Properties predicted by machine learning (not simulated directly).

Na9Te2As5Se13 (P-421m); ML-DFT-r2SCAN; polaron binding energy E_pol (electron): 34 meV